Surrogate-model predictions

At the ML-r2SCAN+rVV10 level, a film of trigonal Ta2C(0001) on tetragonal InGaSb2(100) [zincblende (110)] (remark: this method failed a lab check: work of separation) shows a work of separation of 2.67 J/m².